Estimated by a model fitted to DFT

YNi2(100) deposited on tetragonal BaTiO3(100) was studied in ML-estimated r2SCAN+rVV10 (remark: this method failed a lab check: work of separation), where its interface separation energy equals 2.62 J/m².